Output of a DFT surrogate for possibly hypothetical materials (not calculations)

ML-r2SCAN meta-GGA run on Zn4Au8La [I4/mmm] finished: density of states at the Fermi energy = 0.336 per eV per atom
ML-r2SCAN meta-GGA run on Mg3Ni2In4 [C2/m] finished: ρλ along the most favorable axis = 11.8 ×10⁻¹⁶ Ω m²
ML-r2SCAN meta-GGA run on Zn6Au4La [P-1] finished: C11 = 134 GPa
ML-r2SCAN meta-GGA run on GaRuY4 [C2/c] finished: imaginary part of the interband dielectric function at 1 eV = 33.9
ML-r2SCAN meta-GGA run on NdCoMg4 [Pmma] (remark: probably metallic, and in good metals electrons carry most of the heat) finished: κ_min = 0.710 W/(m·K)
ML-r²SCAN+rVV10 run on H15AuC26Br4N7 [P-1] finished: density of states effective mass of holes = 4.7 m_0
ML-r²SCAN+rVV10 run on Sn2GeO4 [P2_1/c] finished: estimated rate of change of the minimum vertical gap with the natural logarithm of volume = 3.30 eV
ML-r²SCAN+rVV10 run on Pb(001) on ThO2(110) (fluorite structure) finished: metal–substrate distance = 2.98 Å
ML-r²SCAN+SOC run on Zn2KCs3H8 [P-3m1] finished: k-linear spin-splitting coefficient of the valence band = 0.0000 eV Å
ML-r²SCAN+rVV10 run on KIBr4 [I4/mcm] finished: m*h,∥c = 13.0 m_0
ML-r2SCAN meta-GGA run on Sn2Hf2MgY [P-3m1] finished: imaginary part of the interband dielectric function at 5 eV = 9.8
ML-r²SCAN+U+rVV10 run on Mn3CaBr8 [R-3m], at 300 K finished: isochoric volumetric heat capacity = 1.42 MJ/(m³ K)
ML-r2SCAN meta-GGA run on Ag3Mg [Pmmn] finished: density of states at the Fermi energy = 0.271 per eV per atom
ML-r2SCAN meta-GGA run on Ga5CoW [P4/mbm] finished: magnetic polarization J = 0.024 T
ML-r2SCAN meta-GGA run on Gd2Ta3Si4 [P21/c] finished: imaginary part of the interband dielectric function at 1 eV = 28.2
ML-r2SCAN meta-GGA run on Al5Cu6W [Cmmm] finished: maximum plasma frequency = 4.86 eV